Estimated by a model fitted to DFT

estimated HSE06 run on wurtzite GaN (space group P63mc), As occupying one N site immediately neighbouring one Na atom in place of a host Ga atom finished: pair binding energy at total charge +3 = 2.76 eV
estimated HSE06 run on m-ZrO2, Si_Zr substitutional defect paired with one In atom in place of a host Zr atom at nearest-neighbour distance finished: binding energy when E_F lies at the host's own trapped hole's level = 0.48 eV
surrogate HSE06 run on monoclinic HfO2, Re on the Hf sublattice next to the O-on-Hf substitution finished: complex binding energy, O_Hf(+1) + Re_Hf(+3) → O_Hf–Re_Hf(+4) = -0.13 eV
estimated HSE06 run on β-Ga2O3, nearest-neighbour pair of a single La atom replacing Ga and Ge at a site normally held by Ga finished: pair binding energy for a Fermi level at the host's own trapped hole's level = -0.14 eV
ML-estimated HSE06 run on cubic GaAs, complex of a Si atom occupying an As site and a Li interstitial finished: binding energy in the neutral charge state = 1.72 eV
surrogate HSE06 run on beta-Si3N4 (space group P63/m), strontium replacing a silicon atom paired with a vacancy on the silicon site finished: binding energy at E_F = the valence band's top = 3.8 eV
estimated HSE06 run on diamond cubic Si (space group Fd-3m), one C atom in an interstitial position immediately neighbouring Ag at a site normally held by Si finished: binding energy (Fermi level at mid-gap) = 1.44 eV
ML-HSE06 run on α-quartz SiO2 (space group P3221), one Lu atom in place of a host Si atom and C at an interstitial site side by side finished: binding energy (positive if they attract) (Lu_Si(-1) + C_i(0) → Lu_Si–C_i(-1)) = 0.9 eV
ML-HSE06 run on 4H-SiC (space group P63mc), Si_i interstitial beside Ga on the Si site finished: pair binding energy for a Fermi level at mid-gap = 1.4 eV
ML-predicted HSE06 run on wurtzite AlN, Zr in place of one Al atom beside substitutional Ta on the Al sublattice finished: defect-pair binding energy for Ta_Al(+2) + Zr_Al(+1) → Ta_Al–Zr_Al(+3) = -1 eV
surrogate HSE06 run on diamond (C), substitutional P on the C site in the first coordination shell of the Li interstitial finished: stabilization energy of the pair in P_C(+1) + Li_i(+1) → P_C–Li_i(+2) = -1.1 eV
ML-predicted HSE06 run on bixbyite In2O3, Ca on In's site next to Mn on In's site finished: binding energy (positive if they attract) (Ca_In(-1) + Mn_In(0) → Ca_In–Mn_In(-1)) = 0.13 eV
ML-HSE06 run on bulk hexagonal BN, nearest-neighbor pair of tin substituting for boron and aluminum in place of one boron atom finished: binding energy for E_F pinned at mid-gap = 0.11 eV
ML-predicted HSE06 run on InGaZnO4 (space group P2/m), Re on the In sublattice and the Ge-on-Ga substitution side by side, an ordered alloy finished: neutral complex dissociation energy = -0.05 eV
ML-predicted HSE06 run on α-quartz GeO2, vacancy on the O sublattice next to Mo occupying one Ge site finished: pair binding energy (Mo_Ge(+2) + v_O(0) → Mo_Ge–v_O(+2)) = 0.84 eV
ML-estimated HSE06 run on wurtzite ZnO (space group P63mc), fluorine atom occupying an oxygen site next to a zinc atom at an interstitial site finished: binding energy (positive if they attract) (Fermi level at the conduction band's bottom) = -0.36 eV
surrogate HSE06 run on Hf0.5Zr0.5O2 in hafnia's polar orthorhombic form, with Hf and Zr in alternate (001) planes, Zn_Hf substitutional defect with Al substituting for Zr as its nearest neighbour finished: binding energy of the pair in charge state +1 = 1.11 eV
ML-HSE06 run on alpha-Al2O3, interstitial F adjacent to the La_Al substitutional defect finished: Fermi-level-dependent binding energy at the valence band's top = 0.41 eV